# Values estimated by a neural network for known or invented materials (not simulated directly)

ML-r2SCAN run on Na5Mg4V4O16F [P-1, No. 2] finished: estimated band gap = 3.99 eV